Machine-learning estimates, not calculations

Formula; Space group; System; Theory; Migration barrier [eV]
zinc-blende ZnS; F-43m, #216; zirconium diffusing interstitially, +4 charge state; ML-estimated DFT (r2SCAN); 1.74